Estimated by a model fitted to DFT

α-quartz SiO2, As atom occupying a Si site next to a Cu atom occupying a Si site by ML-estimated HSE06 (remark: shallow levels aren't counted) → -2/-4 thermodynamic level (from VBM) 6.54 eV
zinc-blende GaAs, +2 state of diffusing Sr interstitials by estimated r2SCAN → migration enthalpy 1.46 eV
monoclinic HfO2 (P21/c), Be at a site normally held by Hf paired with Ti on the Hf sublattice at nearest-neighbour distance by ML-estimated HSE06 → binding energy (positive if they attract) (between neutral defects) 0.44 eV
SiC (P63mc), Bi substituting Si and migrating via a Si vacancy [-1], 4H by estimated HSE06 → migration barrier 4.49 eV